formula & space group & case & theory & remark & result \\
\hline
BaGeO3 & Pnma & K on Ba's site, in the growth that favours it most & ML-r²SCAN with HSE06 band edges & further charges may be stable & defect formation energy at mid-gap 0.56 eV \\
monoclinic ZrSnSe$_3$ (zirconium tin selenide) & No. 12 & zirconium-on-selenium antisite (Zr$_\text{Se}$), at the allowed chemical potentials that minimize its formation energy & ML-r²SCAN with HSE06 band edges & further charges may be stable & defect formation energy at mid-gap 2.98 eV \\
cubic Zn$_3$BeSe$_4$ (zinc beryllium selenide) & No. 215 & substitutional fluorine impurity at the selenium site (F$_\text{Se}$), at the allowed chemical potentials that minimize its formation energy & ML-r²SCAN with HSE06 band edges & further charges may be stable & defect formation energy at mid-gap 2.21 eV \\
monoclinic K$_3$ScCr$_2$Se$_6$ (potassium scandium chromium selenide) & No. 12 & chromium-on-selenium antisite (Cr$_\text{Se}$), at the allowed chemical potentials that minimize its formation energy & ML-r²SCAN+rVV10 with HSE06 band edges & further charges may be stable & defect formation energy at mid-gap 2.61 eV \\
trigonal InGaTeO$_6$ & No. 163 & copper interstitial defect (Cu$_\text{i}$) & an ML model of the study of a defect (r²SCAN, against HSE06's band edges) & further charges may be stable & defect formation energy for a midgap Fermi level, minimized over the allowed atomic chemical potentials 0.94 eV \\
Cu3GaAl2Se6 & C2 & Mg on Cu's site, in the growth that favours it most & ML-r²SCAN with HSE06 band edges & further charges may be stable & defect formation energy at mid-gap 0.60 eV \\
tetragonal Zn$_3$Sn$_3$B$_{12}$As$_8$ & No. 122 & substitutional aluminum impurity at the zinc site (Al$_\text{Zn}$), at the allowed chemical potentials that minimize its formation energy & ML-r²SCAN+rVV10 with HSE06 band edges & further charges may be stable & defect formation energy at mid-gap 1.19 eV \\
monoclinic Cu$_2$MgSiSe$_3$S & No. 8 & substitutional arsenic impurity at the selenium site (As$_\text{Se}$) & an ML model of the study of a defect (r²SCAN, against HSE06's band edges, with one trapped carrier's self-interaction removed) & further charges may be stable & defect formation energy for a midgap Fermi level, minimized over the allowed atomic chemical potentials 0.85 eV \\
Ba2LaSbO6 & Fm-3m & O vacancy, in the growth that favours it most & ML-r²SCAN with HSE06 band edges & further charges may be stable & defect formation energy at mid-gap 1.46 eV \\
Sn3O2I2 & Pnma & interstitial H & an ML model of the study of a defect (r²SCAN+rVV10, against HSE06's band edges) & further charges may be stable & defect formation energy for a midgap Fermi level, minimized over the allowed atomic chemical potentials 1.30 eV \\
trigonal BaMg$_2$As$_2$ (barium magnesium arsenide) & No. 164 & substitutional copper impurity at the magnesium site (Cu$_\text{Mg}$), at the allowed chemical potentials that minimize its formation energy & ML-r²SCAN+rVV10 with HSE06 band edges & further charges may be stable & defect formation energy at mid-gap 0.77 eV \\
Al6Ge5 & R-3c & Pb on Ge's site, in the growth that favours it most & ML-r²SCAN with HSE06 band edges & further charges may be stable & defect formation energy at mid-gap 1.01 eV \\
tetragonal AgCu$_7$In$_8$S$_{16}$ (silver copper indium sulfide) & No. 82 & substitutional calcium impurity at the silver site (Ca$_\text{Ag}$), at the allowed chemical potentials that minimize its formation energy & ML-r²SCAN+rVV10 with HSE06 band edges & further charges may be stable & defect formation energy at mid-gap 0.79 eV \\
Bi2Ge2O7 & I-42d & Pt on Ge's site & an ML model of the study of a defect (r²SCAN, against HSE06's band edges) & further charges may be stable & defect formation energy for a midgap Fermi level, minimized over the allowed atomic chemical potentials 0.99 eV \\
FeAsS & P21/c & Sb on S's site, in the growth that favours it most & ML-r²SCAN with HSE06 band edges & further charges may be stable & defect formation energy at mid-gap 1.42 eV \\
rhombohedral SrTh$_2$B$_2$O$_8$ & No. 166 & substitutional carbon impurity at the oxygen site (C$_\text{O}$), at the allowed chemical potentials that minimize its formation energy & ML-r²SCAN with HSE06 band edges & further charges may be stable & defect formation energy at mid-gap 3.35 eV \\
tetragonal ordered Sr$_{0.5}$Ca$_{0.5}$S & No. 129 & calcium vacancy (V$_\text{Ca}$), at the allowed chemical potentials that minimize its formation energy & ML-r²SCAN+rVV10 with HSE06 band edges & further charges may be stable & defect formation energy at mid-gap 1.23 eV \\
monoclinic Ba$_5$SnTe$_6$ (barium tin telluride) & No. 12 & substitutional fluorine impurity at the tellurium site (F$_\text{Te}$), at the allowed chemical potentials that minimize its formation energy & ML-r²SCAN+rVV10 with HSE06 band edges & further charges may be stable & defect formation energy at mid-gap 1.44 eV \\
monoclinic Sr$_3$CaGe$_4$As$_4$P$_4$ & No. 8 & germanium-on-calcium antisite (Ge$_\text{Ca}$), at the allowed chemical potentials that minimize its formation energy & ML-r²SCAN with HSE06 band edges & further charges may be stable & defect formation energy at mid-gap 0.86 eV \\
Y2Ge2O7 & Fd-3m & Nb on Y's site & an ML model of the study of a defect (r²SCAN, against HSE06's band edges) & further charges may be stable & defect formation energy for a midgap Fermi level, minimized over the allowed atomic chemical potentials 0.64 eV \\
CaPr2Te4 & I-42d & Co on Te's site, in the growth that favours it most & ML-r²SCAN+rVV10 with HSE06 band edges & further charges may be stable & defect formation energy at mid-gap 2.31 eV \\
cubic Gd$_3$ScO$_6$ (gadolinium scandium oxide) & No. 206 & substitutional fluorine impurity at the oxygen site (F$_\text{O}$), at the allowed chemical potentials that minimize its formation energy & ML-r²SCAN with HSE06 band edges & further charges may be stable & defect formation energy at mid-gap -1.57 eV \\
triclinic Hf$_2$ON$_2$ & No. 1 & substitutional magnesium impurity at the hafnium site (Mg$_\text{Hf}$), at the allowed chemical potentials that minimize its formation energy & ML-r²SCAN with HSE06 band edges & further charges may be stable & defect formation energy at mid-gap 2.48 eV \\
monoclinic Sc$_3$TlCd$_3$InAs$_3$Se$_5$ & No. 3 & substitutional oxygen impurity at the arsenic site (O$_\text{As}$), at the allowed chemical potentials that minimize its formation energy & ML-r²SCAN+rVV10 with HSE06 band edges & further charges may be stable & defect formation energy at mid-gap 1.99 eV \\
Sc11Nb3O24 & P1 & Mg on Sc's site & an ML model of the study of a defect (r²SCAN, against HSE06's band edges) & further charges may be stable & defect formation energy for a midgap Fermi level, minimized over the allowed atomic chemical potentials 0.17 eV \\
C3H9N9O2 & P21 & O vacancy, in the growth that favours it most & ML-r²SCAN with HSE06 band edges & further charges may be stable & defect formation energy at mid-gap 0.76 eV \\
SnB4O7 & Pmn21 & Ge on B's site, in the growth that favours it most & ML-r²SCAN with HSE06 band edges & further charges may be stable & defect formation energy at mid-gap 2.71 eV \\
tetragonal YAgS$_2$ (yttrium silver sulfide) & No. 113 & substitutional aluminum impurity at the yttrium site (Al$_\text{Y}$), at the allowed chemical potentials that minimize its formation energy & ML-r²SCAN+rVV10 with HSE06 band edges & further charges may be stable & defect formation energy at mid-gap 0.91 eV \\
Cd7GaP16 & P1 & In on Cd's site, in the growth that favours it most & ML-r²SCAN with HSE06 band edges & further charges may be stable & defect formation energy at mid-gap 0.21 eV \\
orthorhombic dicalcium silicide & No. 62 & substitutional lanthanum impurity at the calcium site (La$_\text{Ca}$), at the allowed chemical potentials that minimize its formation energy & ML-r²SCAN with HSE06 band edges & further charges may be stable & defect formation energy at mid-gap 0.02 eV \\
YVO4 & I41/a & V on O's site & an ML model of the study of a defect (r²SCAN, against HSE06's band edges) & further charges may be stable & defect formation energy for a midgap Fermi level, minimized over the allowed atomic chemical potentials 1.32 eV \\
triclinic bismuth orthoniobate & No. 2 & tantalum interstitial defect (Ta$_\text{i}$) & an ML model of the study of a defect (r²SCAN, against HSE06's band edges) & further charges may be stable & defect formation energy for a midgap Fermi level, minimized over the allowed atomic chemical potentials 1.52 eV \\